Estimated by a model fitted to DFT

α-quartz SiO2, complex of As substituting for O and As substituting for O / surrogate HSE06 / binding energy with pair and constituents neutral 2.79 eV
monoclinic HfO2, 1NN complex of the N_O substitutional defect with Fe occupying one Hf site / surrogate HSE06 / complex binding energy for total charge +4 1.66 eV
wurtzite GaN, Ti replacing a Ga atom beside Mo on the Ga site / ML-predicted HSE06 / stabilization energy of the pair in Mo_Ga(+3) + Ti_Ga(+1) → Mo_Ga–Ti_Ga(+4) -1.37 eV
monoclinic ZrO2, B_Zr substitution paired with substitutional Mg on the Zr sublattice / ML-HSE06 (remark: shallow levels aren't counted) / transition level above valence band (0/-1) 1.18 eV